These calculated values have been blurred a little, so none is exact.

What does approximate r²SCAN give for the interface segregation energy E_seg with respect to bulk Si of interstitial O at the Si₀.₅Ge₀.₅/Si(001) interface (1.69·10¹⁴ at./cm²) (remark: the alloy is an ordered stand-in)? -0.1 eV.
For a system consisting of Li as an interstitial at the interface of GaAs on Ge(110) (1.46×10¹⁴ per cm²), the approximate r²SCAN segregation energy E_seg from the GaAs interior is -0.1 eV.
The approximate r²SCAN result for the interface segregation energy E_seg with respect to bulk Ge of Ga_Ge or Ga_Si at the Ge/Si₀.₂₅Ge₀.₇₅(001) heterointerface (1.59·10¹⁴ at./cm²) (remark: the alloy is an ordered stand-in) is about 0.12 eV.
The interface segregation energy E_seg with respect to bulk Si for Ga replacing Ge or Si at the interface between Ge and the Si(110) substrate (1.59·10¹⁴ at./cm²), according to approximate HSE06, is about -0.50 eV.
Within the approximate HSE06 approximation, the interface segregation energy E_seg with respect to bulk Ge for interstitial F at the Si₀.₅Ge₀.₅/Ge(001) interface (1.55·10¹⁴ at./cm²) (remark: the alloy is an ordered stand-in) takes the value about -0.2 eV.
If approximate r²SCAN is used for the Si₀.₅Ge₀.₅/Si(111) heterostructure with an interfacial Ge or Si atom replaced by Bi (0.65·10¹⁴ at./cm²) (remark: the alloy is an ordered stand-in), the resulting segregation energy E_seg from the Si₀.₅Ge₀.₅ interior is -0.07 eV.
Approximate HSE06 puts the segregation energy E_seg from the In₀.₂₅Ga₀.₇₅N interior for F_i at the In₀.₂₅Ga₀.₇₅N/GaN(0001) heterointerface (2.85·10¹⁴ at./cm²) at -0.01 eV.
Approximate HSE06 puts the interface segregation energy E_seg with respect to bulk Si for S in place of Ge or Si at the interface of Si0.75Ge0.25 on Si(001) (1.69×10¹⁴ per cm²) (remark: the alloy is an ordered stand-in) at about -0.09 eV.
